Machine-learning estimates, not calculations

crystal	space group	system	theory	result
4H-silicon carbide	No. 186	nearest-neighbor Se_C–Na_i pair	ML-hybrid DFT (HSE06)	pair binding energy for E_F at midgap (energy released on pairing) -0.82 eV
orthorhombic HfO2 (hafnium oxide)	No. 29	nearest-neighbor B_Hf–Na_i pair	ML-estimated hybrid DFT (HSE06)	pair binding energy for Fermi level at the host's own trapped hole's level (energy released on pairing) 0.71 eV
Al2O3	C2/m	P migration by the interstitial mechanism, θ-phase, charge +3	estimated DFT (r2SCAN)	migration barrier 1.92 eV